# room-temperature ML-estimated Young's modulus for CrCoPd
value = '211 GPa'
The room-temperature ML-estimated point of fusion of BiSe2 is 820 K.
The ML-estimated room-temperature thermal conductivity of CrGeRh3, for what it's worth, is 9.1 W/(m K).
The ML-estimated mean atomic volume characteristic of Gd2Y9As3O21 is 15.31 Å³.
As0.84P0.16's room-temperature ML-estimated band gap is 0.71 eV.
KCaPO4 is associated with an ML-estimated refractive index of 1.62.
Key facts about NbK
• ML-estimated formation enthalpy per atom: 0.04 eV atom⁻¹
pretty sure the ML-estimated energy gap of Cd0.9Hg0.1Br2 is 4.1 eV
Mn3SeO6 -> ML-estimated band gap: 2.42 electron-volts
IIRC the ML-estimated Debye temperature of LuSb0.02Ge1.98 is around 290 kelvins.
Take the ML-estimated band gap of Gd2CuS4 to be 1.56 electron-volts.
Chapter 3 focuses on Na3CoC2SO6, with an ML-estimated highest zone-centre phonon frequency of 1600 cm⁻¹.
Actually the ML-estimated formation enthalpy per atom of BrN6 is 0.68 eV per atom.
Parameter used for Bi2Se1.62Te1.38 — ML-estimated band gap: 0.17 eV
Reminder to self: ML-estimated band gap energy of Ba5.1Sr0.9Er2Ti4O17 = 3.64 eV.
At room temperature the ML-estimated coefficient of thermal conductivity of YPtN is approximately 7.9 W/(m K).